Estimates from a network trained on simulations for known or invented materials (not first-principles results)

Calculations on Y₆Ge₃Se₂Te [C2/m] with ML-HSE yield an estimated E_g of 0.0 eV.

Calculations on Au₃Cu/Ge(111) with ML-r²SCAN yield an interfacial energy of 0.5 J m⁻².

Calculations on GeSiBiOx glass (Ge:Si:Bi = 51:27:22) with ML-r2SCAN+rVV10 (remark: a learned potential made the glass) yield a formation energy of -2.0 eV per atom.

Calculations on Ti2TaZn16 [R3m] with ML-r²SCAN yield an estimated E_g of 0.0 eV.

Calculations on Tm5Pt2 [C2/c] with ML-r²SCAN yield a shear modulus of 22 GPa.

With ML-HSE, we obtain for BiSe [Fm-3m] an estimated E_g of 0.0 eV.

With ML-r2SCAN+rVV10, we obtain for silicon zinc oxide glass (Zn/(Si+Zn) = 0.19) (remark: a learned potential made the glass) a formation energy of -2.8 eV per atom.

Calculations on C₂₄H₂₄O₁₈Yb₂ [P1̄] with ML-r2SCAN+rVV10 yield an electron band mass of 48 m_0.